Calculated results with some random noise added

compound; space group; system; method; remark; result
In2O3; -; Sn(i), q = +4, bixbyite; approximate HSE06; "In r2SCAN a form with the displaced host atom further from the guest, or the host further rearranged, lies up to 0.9 eV below the lowest compact form; The r2SCAN search in 320 sites also met a path whose top is at only about 1.4 eV; The lowest form's or the saddle's largest moves, in the smaller cell and then in HSE06, add up to over 0.8 Å, so HSE06's value is less sure"; rate-limiting migration barrier (in all three dimensions) 1.23 eV
rhombohedral YOF; -; interstitial Ni atoms in the +2 charge state, unpaired electrons: 2; approximate r2SCAN; In r2SCAN the search met a form with two or more host atoms on other elements' sites, 2.5 eV under the path's top; diffusion barrier (within the (0 0 1) plane) 2.93 eV
HfZrO4; Pc; migration of interstitial B, ordered ferroelectric, charge -1; approximate r2SCAN; -; kinetic barrier to long-range diffusion (along [0 0 1]) 1.53 eV
ZrO2; P21/c; Zn(i) in charge state 0, monoclinic; approximate r2SCAN; -; energy barrier for diffusion (excluding formation) (at least along [0 1 0]) 2.43 eV
BAs; F-43m; Si_B + V_B complex, q = -2, zinc-blende; approximate r2SCAN; -; hopping barrier for long-range diffusion (in all three dimensions) 3.81 eV
bulk 2H-WSe2; -; interstitially diffusing Mn with charge +2, unpaired electrons: 5; approximate r2SCAN; -; migration barrier (within the (0 0 1) plane) 0.53 eV
TiO2; I41/amd; Fe(i) in charge state +3, anatase, unpaired electrons: 5; approximate HSE06; -; diffusion barrier (in all three dimensions) 0.72 eV
GeO2; P42/mnm; interstitial nickel diffusion, rutile, charge +2, unpaired electrons: 2; approximate r2SCAN; By the program's test, r2SCAN's top is a crossing of two electronic states, and not a smooth saddle; activation energy for migration (along [0 0 1]) 0.71 eV
SiC; F-43m; Mg migration by the interstitial mechanism, 3C, charge +2; approximate HSE06; -; long-range migration barrier (in all three dimensions) 3.34 eV
GaP; -; S on the P site paired with a P vacancy [+2], zinc-blende; approximate r2SCAN; The guest and the vacancy have formal charges of one sign, so they may repel, and be kept together only by the definition; activation energy for migration (in all three dimensions) 2.52 eV
SnO2; P42/mnm; Fe migration by the interstitial mechanism, rutile, charge +2, unpaired electrons: 4; approximate r2SCAN; In r2SCAN, at the highest saddle, a mostly filled level lies 0.29 eV above the host's conduction edge, so with that method's gap the defect may not hold this charge there; rate-limiting migration barrier (along [0 0 1]) 0.32 eV
ZrSiO4; I41/amd; +1 state of O-site Cl with an adjacent O vacancy, zircon-type; approximate r2SCAN; At the highest saddle the closed shell isn't the lowest electronic state; kinetic barrier to long-range diffusion (in all three dimensions) 3.91 eV
HfO2; P21/c; Ti_i, q = +4, monoclinic; approximate r2SCAN; -; migration barrier (along [1 0 1]) 2.08 eV
rock-salt MgO; -; Pt_int, q = 0; approximate HSE06; -; migration barrier (in all three dimensions) 0.79 eV
Pt; -; Ge_Pt–V_Pt complex, fcc; approximate r2SCAN; -; migration barrier (in all three dimensions) 0.67 eV
Al2O3; R-3c; Pt migration by the interstitial mechanism, corundum, charge 0; approximate r2SCAN; r2SCAN's barrier changed by +0.32 eV from the smaller supercell to the larger, so it may not be converged in the cell's size; migration enthalpy (in all three dimensions) 1.43 eV
ZnTe; F-43m; selenium hopping via vacancies, zinc-blende, on Te's site, paired with a vacancy of Te, charge +2; approximate r2SCAN; -; long-range migration barrier (in all three dimensions) 1.51 eV
bcc Mo; -; interstitial N atom; approximate r2SCAN; -; kinetic barrier to long-range diffusion (in all three dimensions) 1.15 eV
fcc Ag; -; interstitial F atom; approximate r2SCAN; -; diffusion barrier (in all three dimensions) 0.11 eV
Ni; Fm-3m; Ga migration by the vacancy mechanism, fcc, on Ni's site, paired with a vacancy of Ni; approximate r2SCAN; -; energy barrier for diffusion (excluding formation) (in all three dimensions) 1.04 eV
In0.5Ga0.5As, with In and Ga in alternate (001) planes (the real alloy is mostly random); -; Mo interstitial [+2], unpaired electrons: 2; approximate HSE06; "The search reached its limit of time before it had tried every likely hop, so a lower path is likelier than usual; If the spin changes on the way, to 4 unpaired electrons, the barrier in r2SCAN could be as low as 0.62 eV; If the spin changes on the way, to 4 unpaired electrons, the barrier in HSE06 could be as low as 0.62 eV"; activation energy for migration (within the (0 0 1) plane) 0.86 eV
NiSi2; Fm-3m; Mo_Ni + V_Ni complex, fluorite-type; approximate r2SCAN; "In r2SCAN the search met a form with two or more host atoms on other elements' sites, 2.7 eV under the path's top; The r2SCAN search in 96 sites also met a path whose top is at only about 2.5 eV"; energy barrier for diffusion (excluding formation) (in all three dimensions) 3.65 eV
SrTiO3; I4/mcm; interstitial Br atom, q = -1, tetragonal; approximate HSE06; r2SCAN's barrier changed by +0.34 eV from the smaller supercell to the larger, so it may not be converged in the cell's size; rate-limiting migration barrier (in all three dimensions) 1.8 eV
orthorhombic YF3; -; 0 state of the Pt interstitial; approximate r2SCAN; -; hopping barrier for long-range diffusion (along [0 1 0]) 1.26 eV
Ga2O3; C2/m; Mo migration by the interstitial mechanism, β-phase, charge +4, unpaired electrons: 2; approximate r2SCAN; "r2SCAN's barrier changed by +0.31 eV from the smaller supercell to the larger, so it may not be converged in the cell's size; In r2SCAN a form with the displaced host atom further from the guest, or the host further rearranged, lies up to 0.3 eV below the lowest compact form"; migration barrier (along [0 0 1]) 0.93 eV
ZnSe; -; -2 state of Cu_Zn + V_Zn complex, zinc-blende, unpaired electrons: 1; approximate r2SCAN; -; rate-limiting migration barrier (in all three dimensions) 1.71 eV
Si; -; S_Si + V_Si complex in charge state +1, diamond-cubic, unpaired electrons: 1; approximate r2SCAN; The lowest form's or the saddle's largest moves, in the smaller cell and then in HSE06, add up to over 0.8 Å, so HSE06's value is less sure; migration energy (in all three dimensions) 2.24 eV